# A fitted model's guesses for possibly hypothetical materials

BaNbO3(100) deposited on rhombohedral barium titanate (11-20)
functional: ML-r2SCAN+rVV10 with HSE06 band edges
remark: this method failed a lab check
electron barrier: 0.20 eV

dititanium nitride in contact with InGaAs2(110)
functional: ML-r2SCAN meta-GGA
interface energy: 0.92 J/m²

ScGa2 in contact with Ga2AsP(110)
functional: ML-r2SCAN meta-GGA
interface energy: 0.52 J/m²

La6TeO12 (No. 148), F replacing O (F_O), growth conditions giving the lowest defect formation energy
functional: ML-r2SCAN with HSE06 band edges
remark: further charges may be stable
formation energy with Fermi level in mid gap: 0.34 eV

Zr3N2 (R-3m), (01-12) surface
functional: ML-r2SCAN meta-GGA
adsorption energy of Cl by r2SCAN: -3.24 eV

Ag2BeSnS4 (No. 82), missing Sn atom (v_Sn)
functional: ML-HSE06 hybrid DFT
remark: further charges may be stable
transition level above valence band (+1/0): 0.89 eV

CaNb2O4(010)/terbium nitride (100) heterojunction
functional: ML-r2SCAN+rVV10 with HSE06 band edges
remark: 4f levels left out
valence offset (film less substrate): 0.96 eV

Sc4PdIr2 (No. 166), (10-11) facet
functional: ML-r2SCAN meta-GGA
surface energy: 1.56 J/m²